# ML estimates for real and hypothetical materials

With ML-r2SCAN+rVV10, we obtain for 1L GeS/Ni(111) a unrelaxed work of separation of 2.1 J/m². With ML-DD-RSH-CAM, we obtain for the point defect Hᵢ in monoclinic W₂SeS₃ in Pm, no. 6 (remark: further charges may be stable) a transition level above valence band (0/-1) of 1.3 eV. With an ML model of a dielectric-dependent hybrid with spin–orbit coupling, we obtain for the β-Al₁.₂₅In₀.₅Ga₀.₂₅O₃–β-Al₁.₂₅In₀.₂₅Ga₀.₅O₃ heterointerface on a (−201) β-Ga₂O₃ substrate (remark: this method failed a lab check) a hole barrier from the first layer into the second of 0.2 eV. With ML-r2SCAN+U, we obtain for trigonal NiVTcO₇ in P-3, no. 147 a predicted band gap of 2.4 eV. Calculations on the point defect O_N in orthorhombic Mg₂VN₃ in Cmc2₁, no. 36 (in the growth that favours it most) with ML-r2SCAN with HSE06 band edges (remark: further charges may be stable) yield a formation energy with Fermi level in mid gap of 0.2 eV. With ML-r2SCAN+rVV10, we obtain for trigonal SnBi₄Se₇ in P-3m1, no. 164 a predicted band gap of 0.5 eV. With ML-r2SCAN, we obtain for CsScTiTlAg5F14 in P312 a mean electron mass of 1.6 m_e. With ML-RPBE, we obtain for a rhombohedral Sc₄Ni₂ZnGa(20-25) slab in R-3m, no. 166 an adsorption energy of CH3 by RPBE of 0.2 eV. Calculations on Mg2FeGaAl2O8 in P2221 with ML-HSE06 yield an electronic permittivity of 3.4. Calculations on amorphous Ge37Si13Ga8Se42 with an ML model of a learned potential yield a density of 4.4 g/cm³. Calculations on the (0001) surface of TaAu11Bi6Sb12Te6 in P-3 with ML-RPBE yield an adsorption energy of COOH by RPBE of -0.1 eV. Calculations on rhombohedral LiY₇AlZn₂S in R-3, no. 148 with ML-r2SCAN yield a shear modulus of 31 GPa. With ML-r2SCAN, we obtain for the point defect V_Li[0] in cubic Li₄La₃Ge₃O₁₂I in P-43n, no. 218 (Li-rich) a defect formation energy of 4.7 eV. With ML-r2SCAN+rVV10 with HSE06 band edges, we obtain for the Ta(111) (Im-3m)/Cu₂ZnGeSe₄(101) (I-42m) interface (remark: this method failed a lab check) an electron barrier of 0.2 eV. With ML-r2SCAN, we obtain for a Cr₃Si/CdTe(001) Schottky contact an interface energy of 2.0 J/m². With ML-r2SCAN, we obtain for Fe-Co-B-Ga glass (12 at.% Co, 11 at.% B and 10 at.% Ga, balance Fe) (remark: a learned potential made the glass) a formation energy of 0.0 eV/atom. Calculations on YInO3/YLuO3 on KNbO3(001) with an ML model of a dielectric-dependent hybrid with spin–orbit coupling (remark: this method failed a lab check) yield an electron barrier from the first layer into the second of 1.8 eV. Calculations on 1L MoS₂/CuZn(110) with ML-r2SCAN+rVV10 yield a unrelaxed work of separation of 0.7 J/m². With ML-r2SCAN+rVV10, we obtain for 1L WSSe (S side down)/PdBi₂ a unrelaxed work of separation of 0.3 J/m². With ML-r2SCAN, we obtain for tetragonal GeCu₂Al₂ in P4/nmm, no. 129 a bulk modulus of 108 GPa. With ML-r2SCAN+rVV10 on a learned potential's paths, we obtain for V_Cd migration in cubic Cd₄TeS₃ in P-43m, no. 215 (ion charge: 2, path: the easiest) a migration barrier of 0.7 eV. With ML-r2SCAN, we obtain for a ScAl₃/AlSb(001) Schottky contact an interface energy of 0.9 J/m². With ML-r2SCAN, we obtain for orthorhombic CdSe₂ in Pnnm, no. 58 a mean electron mass of 0.3 m_e. With ML-r2SCAN+rVV10 with HSE06 band edges, we obtain for P63/mmc Ti3Al(0001) on Fm-3m K2S(111) (remark: this method failed a lab check) an electron barrier of 0.3 eV. With ML-RPBE, we obtain for an orthorhombic La₂Pd₄Pt₅Au₁₅(011) slab in Amm2, no. 38 an adsorption energy of H by RPBE of -0.3 eV. Calculations on triclinic Rb₃TePSeS₂ in P-1, no. 2 with ML-r2SCAN yield a shear modulus of 5 GPa. With ML-r2SCAN, we obtain for monoclinic Ag₂CuMnF₆ in P2₁/c, no. 14 a predicted band gap of 0.5 eV. With ML-r2SCAN, we obtain for LiInAs2O7 in P4322 (at 300 K) an isotopically pure lattice thermal conductivity of 2.4 W/(m K). Calculations on Al0.25Ga0.75P/Al0.5625Ga0.4375As on In0.25Al0.75As(001) with ML-HSE06 with spin–orbit coupling (remark: this method failed a lab check) yield an electron barrier from the first layer into the second of 0.4 eV. With ML-r2SCAN, we obtain for AgBi2Se3Cl in P-1 (remark: without LO-TO splitting) a top optical phonon of 197 cm-1. Calculations on Ba2As2S7 in Cmcm with ML-HSE06 yield an energy of formation of -0.9 eV/atom. With ML-r2SCAN, we obtain for triclinic Ba₃SiO₄Br₂ in P-1, no. 2 a shear modulus of 18 GPa.